La-Co-Ir compound La6Co2Ir [P6_3/mmc] / ML-r²SCAN+rVV10 / bulk modulus: 33.5 GPa
CaGa2N2H10 [P1] / ML-r²SCAN+rVV10 (remark: without LO-TO splitting) / highest-frequency Γ mode without LO–TO splitting: 3543 1/cm
Cd2EuCu2GaO7 [Ima2] / ML-r2SCAN meta-GGA / bulk modulus: 141 GPa
VZr/amorphous Al2O3 stack / ML-r2SCAN meta-GGA (remark: a learned potential made the glass; this method failed a lab check) / WF_eff: 3.63 eV
ordered Mg0.25Cd0.75Te [P2_13] / ML-r2SCAN meta-GGA / ΔE_f: -0.67 eV per atom
In0.375Al0.625As/In0.3125Ga0.6875As, pseudomorphic on InP(001) / ML-HSE06+SOC (remark: this method failed a lab check) / ΔE_c (In0.3125Ga0.6875As relative to In0.375Al0.625As): -0.66 eV
InCSiN3 [P3m1] / ML-r²SCAN+rVV10 / predicted energy band gap: 1.61 eV
magnesium zirconium nitride (Mg4ZrN4) [P-1], Co atom occupying a Zr lattice site, Δμ at the growth limit of lowest defect ΔH_f / ML-r²SCAN with HSE06 band edges (remark: further charges may be stable) / formation energy with the Fermi level at midgap: 1.98 eV
Ac2Ti6InSiN5 [I-43m] / ML-r2SCAN meta-GGA / shear modulus μ: 68 GPa
non-crystalline Si5Sb67S28 (at.%) / ML-HSE06 hybrid DFT (remark: a learned potential made the glass) / predicted band gap (tail states excluded): 1.43 eV
AgSc2Te3 [C2/m] / ML-r2SCAN meta-GGA / bulk modulus: 54 GPa
YSn3 contact to 6H-SiC(0001) / ML-r²SCAN with HSE06 band edges (remark: this method failed a lab check) / n-type Schottky barrier: 1.10 eV
Mg4CdTe4Se [I-4], (210) surface, from the bulk band edges / ML-r²SCAN+rVV10 / E_vac − E_VBM: 6.16 eV
LiZnP(110)/Mo3Te4(10-11) junction / ML-r²SCAN+rVV10 (remark: this method failed a lab check) / interfacial work of separation: 0.68 J/m^2
thorium silicide (Th2Si) [Fd-3m] / ML-r2SCAN meta-GGA / ΔE_f: -0.46 eV per atom
C14H7N4O12Rb [P-1], neutral H vacancy, under hydrogen-rich conditions / ML-r2SCAN meta-GGA / formation energy: 1.85 eV